Machine-learning estimates, not calculations

At the ML-predicted HSE level, a defect pair of a hafnium-on-zirconium substitution and a calcium-on-zirconium substitution in monoclinic ZrO₂ shows a complex binding energy (positive if bound) for Ca_Zr′′ + Hf_Zr× ⇌ (Ca_Zr–Hf_Zr)′′ of 0.02 eV.
According to ML-estimated HSE, P on N's site next to interstitial O in wurtzite AlN [P63mc] has a complex binding energy (positive if bound) for P_N• + Oᵢ× ⇌ (P_N–Oᵢ)• of 1.57 eV.
According to surrogate HSE, a defect pair of a chromium interstitial defect and a carbon interstitial defect in alpha-quartz SiO₂ has a complex binding energy (positive if bound) for Cᵢ′′ + Crᵢ× ⇌ (Cᵢ–Crᵢ)′′ of 1.71 eV.
According to ML-HSE, a defect pair of a tungsten-on-indium substitution and a potassium-on-zinc substitution in indium gallium zinc oxide (InGaZnO₄) [P2/m, #10] (an ordered alloy) has a complex binding energy (positive if bound) for Fermi level in the middle of the gap of 1.08 eV.
At the ML-estimated HSE level, F on Si's site next to interstitial vanadium (V, which isn't a vacancy) in diamond cubic Si [Fd-3m] shows a complex binding energy (positive if bound) for F_Si• + vanadiumᵢ• ⇌ (F_Si–vanadiumᵢ)•• of 1.39 eV.
At the ML-estimated HSE level, Ba on Ga's site next to Sn on Ga's site in wurtzite GaN [P63mc] shows a complex binding energy (positive if bound) for Ba_Ga× + Sn_Ga• ⇌ (Ba_Ga–Sn_Ga)• of 0.14 eV.
According to estimated HSE, a defect pair of a gallium-on-silicon substitution and an aluminum-on-silicon substitution in zircon-type ZrSiO₄ (remark: shallow levels aren't counted) has a donor level (0/+) above E_v of 0.33 eV.
According to ML-estimated HSE, a defect pair of a tungsten-on-germanium substitution and an aluminum-on-germanium substitution in tetragonal GeO₂ has a complex binding energy (positive if bound) for Al_Ge′ + W_Ge•• ⇌ (Al_Ge–W_Ge)• of 0.94 eV.
At the ML-predicted r²SCAN level, interstitial silver (Agᵢ) diffusion in lanthanum oxide (La₂O₃) [P-3m1, #164] (hexagonal, doubly positive) shows a migration barrier of 0.81 eV.
According to ML-predicted HSE, Ag on In's site next to N on O's site in bixbyite In2O3 [Ia-3] has a complex binding energy (positive if bound) for Ag_In′′ + N_O× ⇌ (Ag_In–N_O)′′ of 0.31 eV.
According to ML-estimated HSE, a defect pair of a chlorine interstitial defect and a magnesium vacancy in rock-salt MgO (remark: shallow levels aren't counted) has a donor level (0/+) above E_v of 0.63 eV.
At the ML-predicted HSE level, Na on C's site next to vanadium (V, which isn't a vacancy) on C's site in C [Fd-3m] shows a complex binding energy (positive if bound) for Na_C• + vanadium_C• ⇌ (Na_C–vanadium_C)•• of 3.46 eV.